Surrogate-model predictions

When a P6$_{3}$/mmc Tb (0001)/I4/mcm Mo$_{5}$Si$_{3}$ (110) stack is calculated with surrogate r2SCAN+rVV10, the work of separation is 3.68 J/m².

We ran surrogate r2SCAN+rVV10 on Fm-3m LiI(110) on Fm-3m K2Te(110) and found that its work of separation is 0.47 J/m².

When a Pnma SrZrO$_{3}$ (001)/Pbam Bi$_{2}$Al$_{4}$O$_{9}$ (100) stack is calculated with surrogate r2SCAN+rVV10, the work of separation is 0.89 J/m².

We ran surrogate r2SCAN+rVV10 on a P6$_{3}$/mmc Pm (0001)/P$\bar{3}$m1 Mg$_{3}$Nb$_{6}$O$_{11}$ (10$\bar{1}$0) stack (remark: this method failed a lab check: work of separation) and found that its work of separation is 2.58 J/m².

We ran surrogate r2SCAN+rVV10 on Pt (001)/SnO (001) (remark: this method failed a lab check: a work of adhesion's change between two substrates) and found that its work of separation is 2.55 J/m².

When P63/mmc Sr(10-11) on P6/mmm FeSn(10-10) is calculated with surrogate r2SCAN+rVV10, the work of separation is 1.74 J/m².

We ran surrogate r2SCAN+rVV10 on a P6$_{3}$/mmc Mg (0001)/I$\bar{4}$2d CuInS$_{2}$ (101) stack (remark: this method failed a lab check: work of separation) and found that its work of separation is 1.15 J/m².

When a P4/mmm NbRu (101)/Pm$\bar{3}$m LuMg (100) stack is calculated with surrogate r2SCAN+rVV10, the work of separation is 3.35 J/m².